Properties predicted by machine learning:

- HfTiTe in Immm, V_Hf[0] center, hafnium chemical potential at its upper limit: ML-r²SCAN+rVV10 formation energy 1.94 eV
- Rb10U3AgH3S9 in R3m: ML-r²SCAN+rVV10 formation energy -1.31 eV per atom
- Au(111) on Y2SiO5(001) (X2 oxyorthosilicate type): ML-r²SCAN+rVV10 with HSE06 band edges electron barrier 4.23 eV
- Hf(10-11) [P63/mmc]/AuBr(001) [P42/ncm] stack, coincidence cell 2: ML-r²SCAN+rVV10 (remark: this method failed a lab check) work of separation 2.59 J/m²
- monolayer GaSe on Co(10-10): ML-r²SCAN+rVV10 unrelaxed work of separation 0.79 J/m²
- Ca2Ag2Al3 in Cmcm: ML-DFT-r2SCAN predicted band gap 0.00 eV
- Ra5ZrTi4O15 in R-3m: ML-DFT-HSE06 electronic permittivity 4.84
- amorphous Se89Ba11 oxide: ML-DFT-r2SCAN (remark: a learned potential made the glass) predicted gap with tail states 2.93 eV
- Co2Se9 in C2/c: ML-r²SCAN+rVV10 (remark: without LO-TO splitting) highest zone-center phonon frequency 292 cm⁻¹
- TiRh3Ir8 in P-3m1: ML-DFT-r2SCAN plasma frequency 6.64 eV
- In0.0625Al0.5625Ga0.375N/GaN heterojunction on AlN(0001): ML-HSE06 + spin-orbit coupling (remark: this method failed a lab check) hole barrier from the first layer into the second -0.37 eV
- Ag2HfGeO5 in P-1: ML-r²SCAN and PBEsol+U static dielectric constant 16.6
- CdSe(0001) covered by RuGa: ML-r²SCAN with HSE06 band edges (remark: this method failed a lab check) electron barrier -0.17 eV
- Ba0.54B0.34Ge0.12O1.29 glass: ML-r²SCAN+rVV10 (remark: a learned potential made the glass) formation energy -2.86 eV/atom
- full-Heusler Ni2ZrSn, V_Ni[0] center, nickel chemical potential at its upper limit: ML-DFT-r2SCAN formation energy 0.18 eV
- GaP(001) covered by WIr3: ML-r²SCAN with HSE06 band edges (remark: this method failed a lab check) electron barrier 1.11 eV